Machine-learning estimates, not calculations

Calculations on ZnPdF6(0001) grown on Rb2Se(111) with surrogate r2SCAN+rVV10 yield a work of separation W_sep of 1.06 J m⁻².

With surrogate r2SCAN+rVV10, we obtain for Cu2ZnGeTe4(100) grown on MgSiAs2(101) a work of separation W_sep of 1.01 J m⁻².

With surrogate r2SCAN+rVV10, we obtain for ScNi2(111) grown on LuNiSb(110) (remark: this method failed a lab check: work of separation) a work of separation W_sep of 2.87 J m⁻².

Calculations on MgPd(110) grown on CrB(111) with surrogate r2SCAN+rVV10 yield a work of separation W_sep of 2.76 J m⁻².